According to ML-r2SCAN meta-GGA, the interface between RuB<sub>2</sub> and AlN (000-1) has an interface energy of 2.29 J/m².
At the ML-r2SCAN meta-GGA level, the interface between NbGe<sub>2</sub> and H-terminated diamond (111) shows an interface energy of 0.57 J/m².